ML estimates for real and hypothetical materials (not first-principles results):

| crystal | functional | remark | work of separation [J/m²] |
|---|---|---|---|
| Al(111)/Sr-terminated cubic perovskite-structured SrMoO3(001) interface | ML-r2SCAN+rVV10 | this method failed a lab check | 1.12 |
| Sb(0001)/C(110) (diamond type) interface | ML-r2SCAN+rVV10 | this method failed a lab check | 1.82 |
| TiN(001) on InTaO4(010) (wolframite structure) | ML-r2SCAN+rVV10 | this method failed a lab check | 1.58 |
| TiAl(101)/B-terminated aluminium diboride-structured MgB2(0001) interface | ML-r2SCAN+rVV10 | this method failed a lab check | 5.57 |
| Al3Sc(111)/C-terminated antiperovskite-structured Ti3AlC(001) interface | ML-r2SCAN+rVV10 | this method failed a lab check | 2.67 |
| Rh(111)/Nb-terminated aluminium diboride-structured NbB2(0001) interface | ML-r2SCAN+rVV10 | this method failed a lab check | 6.16 |
| La(001)/B-terminated aluminium diboride-structured ZrB2(0001) interface | ML-r2SCAN+rVV10 | this method failed a lab check | 4.62 |
| In(101)/MoSi-terminated A15-structured Mo3Si(001) interface | ML-r2SCAN+rVV10 | this method failed a lab check | 2.37 |
| Pd(111)/niobium monoxide-structured NbO(110) interface | ML-r2SCAN+rVV10 | this method failed a lab check | 3.63 |
| Sb(0001)/bismite-structured Bi2O3(010) interface | ML-r2SCAN+rVV10 | this method failed a lab check | 0.27 |
| TiN(001) on Nb2O5(110) (B-type pentoxide structure) | ML-r2SCAN+rVV10 | this method failed a lab check | 1.36 |
| Al(001)/TiO2-terminated cubic perovskite-structured SrTiO3(001) interface | ML-r2SCAN+rVV10 | this method failed a lab check | 1.40 |